Machine-learning estimates, not calculations

Q: What does estimated r²SCAN+rVV10 give for a monoclinic MoO2(010)/PaIr3(100) stack?
A: The work of separation per unit area is 2.41 J/m^2.

Q: What does estimated r²SCAN+rVV10 give for a Bi(01-12)/LuNbO4(010) stack (remark: this method failed a lab check: work of separation)?
A: The work of separation per unit area is 0.28 J/m^2.

Task: estimate the estimated r²SCAN+rVV10 result for a HfB2(11-20)/Tm(10-11) stack.
Answer: work of separation per unit area 3.91 J/m^2

Task: estimate the estimated r²SCAN+rVV10 result for a PdCu3(110)/WSi2(001) stack.
Answer: work of separation per unit area 3.78 J/m^2

Q: What does estimated r²SCAN+rVV10 give for a TiIr3(111)/rhombohedral LaAlO3(0001) stack (remark: this method failed a lab check: work of separation)?
A: The work of separation per unit area is 1.46 J/m^2.

Q: What does estimated r²SCAN+rVV10 give for a SrPd5(0001)/Hf2N2S(0001) stack (remark: this method failed a lab check: work of separation)?
A: The work of separation per unit area is 2.21 J/m^2.

Q: What does estimated r²SCAN+rVV10 give for a Nb(100)/Ni2B(101) stack?
A: The work of separation per unit area is 4.94 J/m^2.

Task: estimate the estimated r²SCAN+rVV10 result for Cmcm Zr3AlN(021) on P-3m1 TiTe2(0001).
Answer: work of separation per unit area 1.59 J/m^2